These calculated values have been blurred a little, so none is exact

approximate HSE06 gives the Sc_Mg-V_Mg complex in rock-salt MgO a position of the 0/-1 level above the VBM of 0.43 eV.
approximate hybrid DFT (HSE06) predicts that a pair made of vanadium at the Si position and Ga at the Si position in 4H-carborundum has a binding energy (positive if they attract) (Ga_Si(-1) + vanadium_Si(-1) → Ga_Si–vanadium_Si(-2)) of -0.16 eV.
approximate HSE06 predicts that a nearest-neighbor pair of a vacancy on the oxygen site and sulfur in place of one oxygen atom in monoclinic HfO2 (remark: S_O–v_O(+8) is lower with its parts further apart; S_O–v_O(+8) has rearranged away from the named sites; S_O–v_O(+8) may not be converged; S_O–v_O(+6) is lower with its parts further apart; S_O–v_O(+6) has rearranged away from the named sites; S_O–v_O(+6) may not be converged; the host may rearrange around S_O–v_O(+6); the host may rearrange around S_O–v_O(+8); a level of S_O–v_O may be missing) has a +8/+6 level, VBM-referenced of 0.6 eV.
approximate HSE06 predicts that a complex of the Al monovacancy and a single H interstitial at nearest-neighbour separation in α-Al2O3 (remark: the host may rearrange around v_Al–H_i(+1)) has a +1/0 charge-state transition energy above the VBM of 1.06 eV.